Estimates, from a fitted model

# ML-estimated hardness [GPa]; ML-estimated enthalpy of formation [eV/atom]; ML-estimated thermal conductivity [W/m·K]
MnSbSe: 1.97, -0.47, 2.5
CaSi<sub>3</sub>: 6.1, -0.29, 18
Ta<sub>0.97</sub>V<sub>0.03</sub>C (#225): 24.4, -0.73, 42
W0.08Ti0.92C: 30.9, -0.93, 32
Ga<sub>2</sub>Nb (#194): 5.9, -0.31, 15
Fe<sub>6</sub>Ni<sub>44</sub>Al<sub>18</sub>Mg<sub>32</sub>: 6.3, -0.30, 27
TaVZnNb: 5.00, -0.08, 21
Zn<sub>3</sub>AlSbAs<sub>2</sub>: 3.88, -0.30, 2.9
V<sub>2</sub>HfH<sub>2</sub>O<sub>6</sub>: 9.2, -2.48, 3.8
Ba6Sr3Ga4H12N14: 4.74, -0.68, 1.8
Bi<sub>2</sub>Pt<sub>2</sub>Lu: 3.06, -0.67, 12
Pd<sub>0.768</sub>V<sub>0.192</sub>Pt<sub>0.02</sub>Bi<sub>1.02</sub>Ag<sub>0.03</sub>Se<sub>0.94</sub>S<sub>0.02</sub>: 2.64, -0.38, 0.59
Ti<sub>0.3</sub>V<sub>0.7</sub>C: 35.1, -0.67, 29
AlCoSbRh (F-43m): 7.1, -0.51, 13
Ni<sub>0.4</sub>Fe<sub>0.32</sub>W<sub>0.08</sub>Cr<sub>0.2</sub>: 2.99, -0.02, 15
Ir<sub>3</sub>Sc<sub>7</sub>P<sub>8</sub>: 8.6, -1.38, 5.3